Estimates for ideal, clean interfaces

Within ML-predicted r2SCAN+rVV10, Pm-3m AuZn(110) on I4/mmm HfH2(112) is found to have a work of interfacial separation of 2.4 J/m2. Within ML-predicted r2SCAN+rVV10, NiAl(110) on TiAl-ended Ti3AlC(111) (antiperovskite structure) (remark: this method has passed no lab check, and failed one on pairs that react) is found to have a work of separation (WoS) of 3.7 J/m2. the V5Si3(100)/LaS(100) interface was studied in ML-predicted r2SCAN+rVV10, where its work of interfacial separation equals 2.2 J/m2. Within ML-predicted r2SCAN+rVV10, I4/mcm CoSn2(110) on Fmmm Cs2P3(111) (remark: this method failed a lab check: work of separation) is found to have a work of interfacial separation of 0.5 J/m2.